Rough figures, taken from calculations and perturbed at random.

Our approximate HSE06 estimate of the pair binding energy (positive = bound) for Nb$_{Hf}$ (q = +1) + Zr$_{Hf}$ (q = 0) -> (Nb$_{Hf}$-Zr$_{Hf}$) (q = +1) for Nb on Hf's site next to Zr on Hf's site in monoclinic HfO2 (P21/c) is about 0.2 eV.
Property: charge-state transition level (0/2-) referenced to the VBM; system: Cl on O's site next to Ta on Zr's site in monoclinic ZrO2 (P21/c); approximate HSE06 value: about 5.30 eV.
Density functional theory with approximate r2SCAN (VASP, relaxed) puts the bulk-to-site segregation energy for the antimony impurity occupying silicon site 1 in plane 3, surrounded by 4 Si, at an amorphous Ti$_{0.50}$Si$_{0.50}$ contact on silicon (sample 17) at -0.39 eV.
The pair binding energy (positive = bound) for Re$_{Mo}$ (q = 0) + H$_{i}$ (q = 0) -> (Re$_{Mo}$-H$_{i}$) (q = 0) for rhenium on the molybdenum site neighboring hydrogen at an interstitial site in 2H-MoS$_2$ (No. 194) (remark: the donor level of Re_Mo is probably too deep), according to approximate r²SCAN, is about 0.32 eV.
